Surrogate-model predictions

Im-3m sodium(111)/R-3m boron subphosphide (01-12) stack / ML-estimated r²SCAN+rVV10 (remark: this method failed a lab check: work of separation) / work of separation 1.2 J/m²
P-6m2 tungsten mononitride (0001)/P-3m1 Ba5Nb4O15(0001) stack / ML-estimated r²SCAN+rVV10 (remark: this method failed a lab check: work of separation) / work of separation 1.2 J/m²
P21/m Ir4Si5(001) on C2/c LaNbO4(010) / ML-estimated r²SCAN+rVV10 (remark: this method failed a lab check: work of separation) / work of separation 1.4 J/m²
Im-3m iron(110)/P3_121 barium zincate (10-12) stack / ML-estimated r²SCAN+rVV10 (remark: this method failed a lab check: work of separation) / work of separation 2.1 J/m²
P6_3/mmc ruthenium(10-10)/Fm-3m copper(100) stack / ML-estimated r²SCAN+rVV10 / work of separation 3.9 J/m²
C2/m Sr2Ru3O10(10-1)/P4/nmm neodymium oxybromide (001) stack / ML-estimated r²SCAN+rVV10 (remark: this method failed a lab check: work of separation) / work of separation 0.7 J/m²
AgMg(110) on Ti-ended Ti3SiC2(0001) (312 MAX structure) / ML-estimated r²SCAN+rVV10 (remark: this method has passed no lab check, and failed one on pairs that react) / work of separation 3 J/m²
Fm-3m lead(111)/Pna2_1 zinc chloride (010) stack / ML-estimated r²SCAN+rVV10 (remark: this method failed a lab check: work of separation) / work of separation 0.3 J/m²